Values estimated by a neural network for possibly hypothetical materials.

CuSCHf (space group P6₃mc) was studied in ML-DFT-r2SCAN, where its vibrational Helmholtz energy A_vib at 1000 K equals -302 meV/atom.